Machine-learning estimates, not calculations

With ML-predicted r²SCAN+rVV10, we obtain for monoclinic LaTaO₄(001) covered by cubic CaF₂(110) an ideal work of separation of 1.46 J/m^2.

With ML-predicted r²SCAN+rVV10, we obtain for Im-3m K(100) on R-3c Ni3C(11-23) an ideal work of separation of 1.54 J/m^2.

Calculations on rhombohedral Ni₃C(011̄2) covered by tetragonal Ni₃P(101) with ML-predicted r²SCAN+rVV10 yield an ideal work of separation of 3.98 J/m^2.

Calculations on Fm-3m K2S(111) on Pnma PbBr2(001) with ML-predicted r²SCAN+rVV10 yield an ideal work of separation of 0.45 J/m^2.

Calculations on Pd(111) on HfSi₂(101) with ML-predicted r²SCAN+rVV10 (remark: this method has passed no lab check, and failed one on pairs that react) yield an ideal work of separation of 4.18 J/m^2.

Calculations on Fm-3m Co(100) on I-42m NiSi3P4(100) with ML-predicted r²SCAN+rVV10 (remark: this method failed a lab check: work of separation) yield an ideal work of separation of 3.37 J/m^2.

Calculations on fcc Pt(111) covered by α-MoGe₂(101) with ML-predicted r²SCAN+rVV10 yield an ideal work of separation of 3.89 J/m^2.

Calculations on Ag(111) on CdF2(110) (fluorite structure) with ML-predicted r²SCAN+rVV10 (remark: this method failed a lab check: a work of adhesion's change between two substrates) yield an ideal work of separation of 0.91 J/m^2.

With ML-predicted r²SCAN+rVV10, we obtain for cubic ZnSe(111)A covered by hexagonal Ru(0001) (remark: this method failed a lab check: work of separation) an ideal work of separation of 1.62 J/m^2.

Calculations on Sr(001) on AlF3(01−12) (rhombohedral trifluoride structure) with ML-predicted r²SCAN+rVV10 (remark: this method failed a lab check: a work of adhesion's change between two substrates) yield an ideal work of separation of 0.82 J/m^2.

With ML-predicted r²SCAN+rVV10, we obtain for Ce(001) on ZrSiO₄(101) (remark: this method failed a lab check: a work of adhesion's change between two substrates) an ideal work of separation of 1.88 J/m^2.

With ML-predicted r²SCAN+rVV10, we obtain for cubic YH₂(111) covered by anti-ThCr2Si2-type La₂BiO₂(103) an ideal work of separation of 1.06 J/m^2.

Calculations on L12 CuAu₃(111) covered by hexagonal SrAg₅(0001) with ML-predicted r²SCAN+rVV10 yield an ideal work of separation of 2.31 J/m^2.

With ML-predicted r²SCAN+rVV10, we obtain for cubic YZn(110) covered by orthorhombic Pd₃Te₂(021) an ideal work of separation of 2.82 J/m^2.

Calculations on L10 NbIr(110) covered by cubic LaMg(110) with ML-predicted r²SCAN+rVV10 yield an ideal work of separation of 2.98 J/m^2.

With ML-predicted r²SCAN+rVV10, we obtain for orthorhombic LaGaO₃(001) covered by cubic CdSe(110) an ideal work of separation of 0.74 J/m^2.